film of cubic SrTiO3 (100) on cubic ZnAl2O4 (110), lattice match 2
functional: ML-r2SCAN+rVV10 with HSE06 band edges
VBO (film − the substrate): 0.98 eV

film of orthorhombic PbCl2 (101) on trigonal SrZn2As2 (10-11)
functional: ML-r2SCAN+rVV10 with HSE06 band edges
VBO (film − the substrate): -3.52 eV

film of cubic CsAu (110) on wolframite InNbO4 (010), lattice match 2
functional: ML-r2SCAN+rVV10 with HSE06 band edges
VBO (film − the substrate): 2.69 eV

R3m GeTe(11-20) on I23 Bi12SiO20(100)
functional: ML-r2SCAN+rVV10 with HSE06 band edges
VBO (film − the substrate): 2.64 eV

film of tetragonal ZrO2 (100) on cubic La2Hf2O7 (110)
functional: ML-r2SCAN+rVV10 with HSE06 band edges
VBO (film − the substrate): 0.16 eV

film of cubic InP (110) on cubic ZnS (110)
functional: ML-r2SCAN+rVV10 with HSE06 band edges
VBO (film − the substrate): 0.96 eV

film of orthorhombic YCuS2 (100) on tetragonal Si3Ge (112) [diamond structure (110)]
functional: ML-r2SCAN+rVV10 with HSE06 band edges
VBO (film − the substrate): -1.43 eV

film of cubic NaCl (100) on orthorhombic Sc2Se3 (001), lattice match 2
functional: ML-r2SCAN+rVV10 with HSE06 band edges
VBO (film − the substrate): -3.39 eV

Immm Rb2PtS2(011) on Fm-3m HgF2(100)
functional: ML-r2SCAN+rVV10 with HSE06 band edges
VBO (film − the substrate): 1.99 eV

film of perovskite CaSnO3 (001) on spinel ZnAl2S4 (110)
functional: ML-r2SCAN+rVV10 with HSE06 band edges
VBO (film − the substrate): -1.56 eV

film of orthorhombic ZrGeTe4 (010) on cubic SiGe (110)
functional: ML-r2SCAN+rVV10 with HSE06 band edges
VBO (film − the substrate): -0.04 eV

film of orthorhombic LaInO3 (100) on orthorhombic LaYO3 (001), lattice match 2
functional: ML-r2SCAN+rVV10 with HSE06 band edges
VBO (film − the substrate): -0.13 eV

film of cubic TiPtGe (110) on cubic CdTe (110)
functional: ML-r2SCAN+rVV10 with HSE06 band edges
VBO (film − the substrate): 0.97 eV

film of cubic Mg2Ge (111) on orthorhombic Sr2Nb2O7 (010)
functional: ML-r2SCAN+rVV10 with HSE06 band edges
VBO (film − the substrate): 4.00 eV

film of orthorhombic GeSe (100) on tetragonal CaHI (001)
functional: ML-r2SCAN+rVV10 with HSE06 band edges
VBO (film − the substrate): 1.83 eV

film of orthorhombic SrH2 (011) on hexagonal WSe2 (0001)
functional: ML-r2SCAN+rVV10 with HSE06 band edges
VBO (film − the substrate): -0.49 eV